Rough figures, taken from calculations and perturbed at random

Calculations on the nearest-neighbour pair of Ge substituting for Si and substitutional F on the C site in 4H-SiC with approximate HSE06 yield a E_C − ε(+1/0) of 0.29 eV.
Calculations on a Ge_Si substitution next to a K_i interstitial in alpha-quartz SiO2 (P3221) with approximate HSE06 (remark: the host may rearrange around Ge_Si–K_i(-1)) yield a +1/-1 transition level relative to the CBM (downward) of 2.43 eV.
With approximate HSE06, we obtain for substitutional Zr on the Al sublattice beside Zr on the Al site in alpha-Al2O3 (R-3c) a E_C − ε(+1/0) of 2.15 eV.